At the ML-r2SCAN meta-GGA level, Hg2Ni9Te (No. 191) shows a spin-orbit-corrected cohesive energy E_coh of 3.55 eV/atom.